Learned estimates of DFT results (not simulated directly).

LuV/a-Al2O3 interface / ML-DFT-r2SCAN (remark: a learned potential made the glass; this method failed a lab check) / effective workfunction Φ_eff 3.34 eV
Y8PdTe4Se3 (R-3m) / ML-DFT-HSE06 / estimated Eg 0.00 eV